Task: estimate the ML-r2SCAN+rVV10 result for RbLiPbO₃ (P2₁/m, No. 11).
Answer: hole effective mass 4.6 mₑ